Estimates from a network trained on simulations for possibly hypothetical materials (not calculations):

Within ML-r²SCAN+rVV10 with HSE06 band edges, a rhombohedral Sr2NI(10-11)/rhombohedral ZnCO3(10-14) junction is found to have a valence offset (film less substrate) of 3.7 eV.
Fm-3m NaCl(110) on Fm-3m SnTe(110) was studied in ML-r²SCAN+rVV10 with HSE06 band edges, where its valence offset (film less substrate) equals -3.9 eV.
a tetragonal Ba3TiS5(001)/cubic KMnF3(100) junction was studied in ML-r²SCAN+rVV10 with HSE06 band edges, where its valence offset (film less substrate) equals 2.4 eV.
a cubic CdF2(110)/cubic C(111) junction, coincidence cell 4 was studied in ML-r²SCAN+rVV10 with HSE06 band edges, where its valence offset (film less substrate) equals -1.5 eV.
Within ML-r²SCAN+rVV10 with HSE06 band edges, a rhombohedral MoS2(0001)/rhombohedral YOF(0001) junction is found to have a valence offset (film less substrate) of 1.8 eV.
Within ML-r²SCAN+rVV10 with HSE06 band edges, a cubic CaS(100)/hexagonal MoTe2(0001) junction is found to have a valence offset (film less substrate) of -0.4 eV.
Within ML-r²SCAN+rVV10 with HSE06 band edges, a cubic NaBr(110)/cubic Si(100) junction, coincidence cell 3 is found to have a valence offset (film less substrate) of -3.3 eV.
Pa-3 RuTe2(100) on R-3m Ba3P2O8(0001) was studied in ML-r²SCAN+rVV10 with HSE06 band edges, where its valence offset (film less substrate) equals 0.2 eV.
a rhombohedral RbDyO2(0001)/stannite Ag2ZnSnS4(001) junction was studied in ML-r²SCAN+rVV10 with HSE06 band edges (remark: 4f levels left out), where its valence offset (film less substrate) equals 0.4 eV.
a cubic CdTe(110)/cubic KMnF3(110) junction, coincidence cell 2 was studied in ML-r²SCAN+rVV10 with HSE06 band edges, where its valence offset (film less substrate) equals 1.5 eV.
Within ML-r²SCAN+rVV10 with HSE06 band edges, P42/mnm MnF2(100) on P63/mmc BN(0001) is found to have a valence offset (film less substrate) of -0.6 eV.
a monoclinic Cu2GeS3(010)/cubic GaAs(110) junction was studied in ML-r²SCAN+rVV10 with HSE06 band edges, where its valence offset (film less substrate) equals 0.0 eV.
a monoclinic Bi2O3(010)/tetragonal LiOH(001) junction was studied in ML-r²SCAN+rVV10 with HSE06 band edges, where its valence offset (film less substrate) equals 1.0 eV.
Within ML-r²SCAN+rVV10 with HSE06 band edges, a perovskite NdGaO3(110)/cubic antiperovskite K3AuO(100) junction, coincidence cell 2 (remark: 4f levels left out) is found to have a valence offset (film less substrate) of -2.8 eV.
Within ML-r²SCAN+rVV10 with HSE06 band edges, an orthorhombic RbO(011)/hexagonal AlN(10-10) junction is found to have a valence offset (film less substrate) of 3.2 eV.
Within ML-r²SCAN+rVV10 with HSE06 band edges, an orthorhombic CaZrO3(100)/cubic PbTe(110) junction, coincidence cell 2 is found to have a valence offset (film less substrate) of -3.1 eV.
Within ML-r²SCAN+rVV10 with HSE06 band edges, a cubic Cs2PtCl6(111)/orthorhombic SrSnO3(010) junction is found to have a valence offset (film less substrate) of -1.1 eV.
Within ML-r²SCAN+rVV10 with HSE06 band edges, an orthorhombic KNbO3(010)/tetragonal CdZnTe2(001) [zincblende (100)] junction is found to have a valence offset (film less substrate) of -3.2 eV.
a pyrochlore La2Zr2O7(110)/scheelite-type ZrGeO4(001) junction was studied in ML-r²SCAN+rVV10 with HSE06 band edges, where its valence offset (film less substrate) equals 0.8 eV.
Within ML-r²SCAN+rVV10 with HSE06 band edges, a cubic GaAs(100)/tetragonal SnO(001) junction is found to have a valence offset (film less substrate) of 0.2 eV.
Within ML-r²SCAN+rVV10 with HSE06 band edges, a cubic BAs(110)/trigonal Te(10-10) junction is found to have a valence offset (film less substrate) of -0.4 eV.
Within ML-r²SCAN+rVV10 with HSE06 band edges, a cubic CaTe(100)/monoclinic Lu2WO6(100) junction is found to have a valence offset (film less substrate) of 3.7 eV.
a cubic LiBr(100)/orthorhombic LaFeO3(100) junction was studied in ML-r²SCAN+rVV10 with HSE06 band edges, where its valence offset (film less substrate) equals 0.0 eV.
Fddd Sc2S3(001) on P-31m BaSb2O6(11-20) was studied in ML-r²SCAN+rVV10 with HSE06 band edges, where its valence offset (film less substrate) equals 2.8 eV.
a hexagonal GaN(10-10)/cubic CdTe(110) junction was studied in ML-r²SCAN+rVV10 with HSE06 band edges, where its valence offset (film less substrate) equals -1.1 eV.
Within ML-r²SCAN+rVV10 with HSE06 band edges, an orthorhombic Sb2S3(100)/rhombohedral NaYS2(10-14) junction is found to have a valence offset (film less substrate) of 0.2 eV.
Within ML-r²SCAN+rVV10 with HSE06 band edges, Fm-3m NaCl(100) on I41/amd HfSiO4(100) is found to have a valence offset (film less substrate) of 0.5 eV.
Within ML-r²SCAN+rVV10 with HSE06 band edges, a ferroelectric orthorhombic ZrO2(110)/cubic AlAs(110) junction is found to have a valence offset (film less substrate) of -3.6 eV.
a trigonal Hf2N2S(01-11)/trirutile ZnSb2O6(101) junction was studied in ML-r²SCAN+rVV10 with HSE06 band edges, where its valence offset (film less substrate) equals 2.7 eV.
P63/mmc ScAl3C3(10-10) on F-43m ZnSe(111)A, fit 2 was studied in ML-r²SCAN+rVV10 with HSE06 band edges, where its valence offset (film less substrate) equals 1.2 eV.
a cubic TiNiSn(110)/monoclinic Ag2ZnSiO4(010) junction was studied in ML-r²SCAN+rVV10 with HSE06 band edges, where its valence offset (film less substrate) equals 1.6 eV.
a C-type Ho2O3(100)/monoclinic Zn3Mo2O9(10-2) junction was studied in ML-r²SCAN+rVV10 with HSE06 band edges (remark: 4f levels left out), where its valence offset (film less substrate) equals 0.3 eV.